Surrogate-model predictions

With ML-predicted r2SCAN, we obtain for interstitial Pd atoms with charge +1 in HfO2 in Pca21 (polar orthorhombic) a migration barrier of 1.78 eV.
Calculations on Sn(i) with charge +1 in 3C-SiC with ML-predicted r2SCAN yield a hopping barrier for long-range diffusion of 2.98 eV.